Approximate values from a learned model for materials that may not exist.

When Ca2Mg4F3 (Pnnm) is calculated with ML-r²SCAN, the E_f is -2.0 eV atom⁻¹.